Calculated results with some random noise added

At the approximate HSE06 level, F on O's site next to Zr on Al's site in alpha-Al2O3 shows a charge transition level (+1/0) below the conduction band minimum of 1.08 eV.

According to approximate HSE06, Sc substituting for Al paired with a N interstitial in wurtzite AlN has a ε(-1/-3) referenced to the valence band edge of 5.3 eV.

At the approximate HSE06 level, substitutional La on the Hf site with Al occupying one Si site as its nearest neighbour in hafnon, HfSiO4 (remark: Al_Si–La_Hf can rearrange into a lower defect) shows a pair binding energy at total charge -2 of -0.67 eV.

At the approximate HSE06 level, Mn on Ga's site next to interstitial H in wurtzite GaN shows a binding energy (positive if they attract) (Mn_Ga(-1) + H_i(+1) → Mn_Ga–H_i(0)) of 0.75 eV.

At the approximate HSE06 level, B on Ga's site next to Cu on Ga's site in zinc-blende GaAs shows an energy lowering upon pairing, B_Ga(0) + Cu_Ga(0) → B_Ga–Cu_Ga(0) of 0.33 eV.

At the approximate HSE06 level, substitutional P on the In site directly beside N substituting for P in zinc-blende InP (F-43m) shows a location of ε(+2/0) above the valence band edge of 0.83 eV.

According to approximate HSE06, the -4 state of the Sn_Ge–V_Ge complex in rutile GeO2 has an energy barrier for diffusion (excluding formation) (along [0 0 1]) of 3.27 eV.

At the approximate r2SCAN level, F on interstitial sites, q = -1 in rutile TiO2 (remark: In r2SCAN a form with the displaced host atom further from the guest, or the host further rearranged, lies up to 0.2 eV below the lowest compact form) shows a long-range migration barrier (along [0 0 1]) of 0.3 eV.

According to approximate HSE06, Na on the Zn site next to the Zn vacancy in wurtzite ZnO (remark: a level of Na_Zn may be missing) has a pair binding energy (Na_Zn(-1) + v_Zn(-2) → Na_Zn–v_Zn(-3)) of -0.95 eV.

According to approximate HSE06, the Y_La-V_O pair in hexagonal La2O3 has a E(+1/0) − E_VBM of 4.47 eV.

At the approximate HSE06 level, B at a site normally held by Be directly beside a single O vacancy in alpha-BeO (remark: B_Be–v_O can rearrange into a lower defect) shows a defect-pair binding energy for B_Be(-1) + v_O(0) → B_Be–v_O(-1) of 1.12 eV.

At the approximate HSE06 level, phosphorus in place of one silicon atom beside gold on the silicon site in diamond cubic Si shows a location of ε(0/-1) above the valence band edge of 0.87 eV.

At the approximate HSE06 level, the V_Cd-V_Cd complex in zinc-blende CdTe (remark: v_Cd–v_Cd can rearrange into a lower defect) shows an energy released by the reaction v_Cd(-2) + v_Cd(0) → v_Cd–v_Cd(-2) of 0.41 eV.

At the approximate HSE06 level, the F_O-F_O pair in Hf0.5Zr0.5O2 in hafnia's polar orthorhombic form, with Hf and Zr in alternate (001) planes shows a binding energy for all-neutral constituents of -0.12 eV.

At the approximate HSE06 level, Al substituting for Zr next to substitutional Sr on the Zr sublattice in monoclinic ZrO2 (remark: the host may rearrange around Al_Zr–Sr_Zr(0); the host may rearrange around Sr_Zr(0)) shows a binding energy of the complex formed via Al_Zr(0) + Sr_Zr(0) → Al_Zr–Sr_Zr(0) of 1.48 eV.

According to approximate HSE06, Ti on the Si sublattice and Mg at a site normally held by Si on neighbouring sites in β-Si3N4 (remark: the host may rearrange around Mg_Si–Ti_Si(+1)) has a ε(+1/0) referenced to the valence band edge of 0.38 eV.